Estimates, from a fitted model

For each compound: ML-estimated incompressibility [GPa]; ML-estimated formation enthalpy [eV atom⁻¹]; ML-estimated melting temperature T_m [kelvin]; ML-estimated Debye temperature Θ_D [K]; ML-estimated mean atomic volume [Å³ per atom]
HgS0.69Se0.31 57 -0.23 1036 160 25.8
LuSiAu2 130 -0.67 1506 200 18.13
AgCo(SO4)2 62 -1.33 907 370 12.12
BaFe4Sb11.72As0.28 90 -0.22 1164 290 22.9
Cd0.91Be0.09Te 43 -0.49 1224 160 32.2
Sr(HO)2 32 -2.01 1016 340 11.96
Ti0.75Fe1.33Sn0.25Sb 110 -0.37 1394 330 16.59
Mg2.83Fe0.17O4 150 -2.74 1940 750 9.97